Estimated by a model fitted to DFT

surrogate r2SCAN+rVV10 run on rhombohedral PtTe(0001) on tetragonal TaRu(110) finished: work of separation = 2.31 J/m2
surrogate r2SCAN+rVV10 run on cubic indium arsenide (110) on hexagonal sodium peroxide (10-10) finished: work of separation = 1.15 J/m2
surrogate r2SCAN+rVV10 run on hexagonal titanium aluminum carbide 312 (0001) on cubic HfW2(111) finished: work of separation = 5.63 J/m2
surrogate r2SCAN+rVV10 run on gold(001) in contact with C49-type hafnium disilicide (101) (remark: this method has passed no lab check, and failed one on pairs that react) finished: work of separation = 2.59 J/m2
surrogate r2SCAN+rVV10 run on tetragonal TiGa3(112) on rhombohedral Sr3P2O8(01-15) (remark: this method failed a lab check: work of separation) finished: work of separation = 0.99 J/m2
surrogate r2SCAN+rVV10 run on monoclinic zirconium tritelluride (001) on cubic scandium trialuminide (111) finished: work of separation = 0.9 J/m2
surrogate r2SCAN+rVV10 run on cubic tantalum carbide (100) on cubic LaNi2(110) finished: work of separation = 2.63 J/m2
surrogate r2SCAN+rVV10 run on Pnnm CuSe2(101) on P63/mmc Zr(10-10) finished: work of separation = 4.26 J/m2